These calculated values have been blurred a little, so none is exact

2H-AlN, aluminum-site silicon adjacent to aluminum-site beryllium (Si_Al–Be_Al)
functional: approximate HSE06
remark: at or just beyond a band edge in HSE06
transition level below conduction band (0/-2): -0.43 eV

h-BN, boron vacancy adjacent to boron-site silicon (V_B–Si_B)
functional: approximate HSE06
remark: Si_B–v_B(+1) has rearranged away from the named sites
transition level below conduction band (+1/0): 3.63 eV

tetragonal TiSrO3, strontium-site sodium adjacent to titanium-site aluminum (Na_Sr–Al_Ti)
functional: approximate HSE06
remark: sensitive to the host's soft mode; the perfect host can distort, which the reference lacks; the host may rearrange around Al_Ti–Na_Sr(0)
transition level below conduction band (0/-2): 3.11 eV

alpha-quartz GeO2 in P3121, Y on Ge's site next to a vacancy of O
functional: approximate HSE06
remark: the host may rearrange around Y_Ge–v_O(-1)
transition level below conduction band (+1/-1): 2.4 eV

HfSiO4 in I41/amd, Si on Hf's site
functional: approximate HSE06
transition level below conduction band (0/-1): 1.45 eV

beta-Si3N4 in P63/m, C on Si's site next to O on N's site
functional: approximate HSE06
transition level below conduction band (0/-1): 1.74 eV

β-Ga2O3 in C2/m, In on Ga's site next to interstitial Ga
functional: approximate HSE06
transition level below conduction band (+3/+1): 0.71 eV

cubic Y2O3 in Ia-3, oxygen-site nitrogen adjacent to oxygen-site nitrogen (N_O–N_O)
functional: approximate HSE06
transition level below conduction band (+2/+1): 2.84 eV